Approximate values: calculated results with some random noise added.

The approximate HSE06 data give the change in the band offsets of Ge relative to Si0.25Ge0.75 for O as an interstitial at the interface of Ge on Si0.25Ge0.75(001) (1.59×10¹⁴ per cm²) (remark: the alloy is an ordered stand-in) as about -0.04 eV.
For the shift in band alignment of Si0.75Ge0.25 with respect to silicon for the Si0.75Ge0.25/Si(001) heterojunction with N on an interfacial Ge or Si site (1.69×10¹⁴ per cm²) (remark: another sort of site lies lower; the alloy is an ordered stand-in; a nearly equal site gives another shift), the approximate HSE06 value is about 0.08 eV.
For Bi incorporated on the As sublattice at the Al0.5Ga0.5As-on-GaAs(001) interface (0.78×10¹⁴ per cm²), the change in band lineup (Al0.5Ga0.5As minus GaAs) expected from approximate r2SCAN is about 0.01 eV.
The predicted shift in band alignment of Si0.5Ge0.5 with respect to silicon for the Si0.5Ge0.5/Si(110) heterojunction with Sn on an interfacial Ge or Si site (0.6×10¹⁴ per cm²) (remark: the alloy is an ordered stand-in), using approximate r2SCAN, is 0.00 eV.
System: Pb in place of Ge or Si at the interface of Ge on Si(001) (0.84×10¹⁴ per cm²); functional: approximate r2SCAN; band offset shift (Ge − Si): about -0.02 eV.
With approximate HSE06, the shift in band alignment of Si0.75Ge0.25 with respect to silicon for C in place of Ge or Si at the interface of Si0.75Ge0.25 on Si(110) (1.19×10¹⁴ per cm²) (remark: the alloy is an ordered stand-in) is -0.02 eV.
Applied to B incorporated on the Ga sublattice at the InAs-on-GaSb(001) interface (1.33×10¹⁴ per cm²), approximate r2SCAN gives the change in band lineup (InAs minus GaSb) as -0.02 eV.
In approximate r2SCAN, the change in band lineup (In0.25Ga0.75As minus GaAs) associated with P incorporated on the As sublattice at the In0.25Ga0.75As-on-GaAs(001) interface (1.56×10¹⁴ per cm²) is -0.01 eV.
As for antimony substituted for arsenic or phosphorus at the interface between In0.5Ga0.5P and the GaAs(001) substrate (0.78×10¹⁴ per cm²), the change in band lineup (In0.5Ga0.5P minus GaAs) with approximate r2SCAN comes out at about 0.0 eV.
In the case of interstitial O at the Si0.5Ge0.5/Si(001) interface (1.69×10¹⁴ per cm²) (remark: the alloy is an ordered stand-in), the shift in band alignment of Si0.5Ge0.5 with respect to silicon from approximate HSE06 is 0.1 eV.
The short answer is that the approximate HSE06 change in band lineup (In0.5Al0.5P minus In0.5Ga0.5P) for Fe in place of Al, Ga or In at the interface of In0.5Al0.5P on In0.5Ga0.5P(001) (1.55×10¹⁴ per cm²) is about 0.00 eV.
In the case of Ga in place of Al or In at the interface of In0.5Al0.5As on InP(001) (1.43×10¹⁴ per cm²), the change in band lineup (In0.5Al0.5As minus InP) from approximate r2SCAN is about 0.0 eV.
For bismuth substituted for arsenic or phosphorus at the interface between In0.5Al0.5As and the InP(001) substrate (1.43×10¹⁴ per cm²), approximate r2SCAN gives the change in band lineup (In0.5Al0.5As minus InP) as about 0.0 eV.
Result for substitutional Pb on Ge or Si sites at the Si/Si0.75Ge0.25(001) heterointerface (0.83×10¹⁴ per cm²) (remark: the alloy is an ordered stand-in), approximate r2SCAN level, change in the band offsets of Si relative to Si0.75Ge0.25: -0.02 eV.
For reference, the approximate r2SCAN change in band lineup (In0.5Al0.5As minus In0.5Ga0.5As) for an interfacial B impurity occupying the Al, Ga or In site in the In0.5Al0.5As-on-In0.5Ga0.5As(001) heterostructure (1.44×10¹⁴ per cm²) is about 0.01 eV.
Evaluating the change in band lineup (In0.5Al0.5As minus In0.5Ga0.5As) for Sc in place of Al, Ga or In at the interface of In0.5Al0.5As on In0.5Ga0.5As(001) (1.44×10¹⁴ per cm²) with approximate HSE06 gives 0.02 eV.
Using approximate r2SCAN, we find that the shift in band alignment of Si0.5Ge0.5 with respect to silicon for interstitial O at the Si0.5Ge0.5/Si(111) interface (0.65×10¹⁴ per cm²) (remark: the alloy is an ordered stand-in) is 0.01 eV.
